A fitted model's guesses for materials that may not exist (not first-principles results):

Compound	Symmetry	Case	Theory	Remark	Result
α-In<sub>2</sub>Se<sub>3</sub> monolayer (octahedral In down)/Al (100) interface	-	-	ML-r2SCAN+rVV10	-	unrelaxed separation energy per unit area 4.03 J/m²
Ca3HfZr2N6	C2/m	Pd on Ca's site, in the growth that favours it most	ML-r2SCAN with HSE06 band edges	further charges may be stable	E<sub>form</sub> (E<sub>F</sub> at midgap) 2.77 eV
amorphous 28.2Nb<sub>2</sub>O<sub>5</sub>·41SiO<sub>2</sub>·30.8ZrO<sub>2</sub>	-	-	ML-DFT (r2SCAN)	a learned potential made the glass	static dielectric constant ε<sub>0</sub> 13.5
TaN (11-20) (P-62m)/BaS (100) interface	-	-	ML-r2SCAN+rVV10	this method failed a lab check	work of separation (WoS) 0.62 J/m²
(10-1)-oriented GaP<sub>3</sub>O<sub>11</sub> surface	#15	from the bulk band edges	ML-r2SCAN+U	-	ionization potential (IP) 9.40 eV
(101)-oriented HfSnS<sub>3</sub> surface	#62	from the bulk band edges	ML-r2SCAN+rVV10	-	ionization potential (IP) 5.13 eV
ZrTiAl<sub>4</sub>	#216	-	ML-DFT (r2SCAN)	-	enthalpy of formation -0.49 eV atom⁻¹
MgHgTe<sub>2</sub>	#160	interstitial magnesium (Mg<sub>i</sub>) diffusion, ion charge: 2, path: the easiest	ML-r2SCAN+rVV10 on a learned potential's paths	-	diffusion barrier 0.62 eV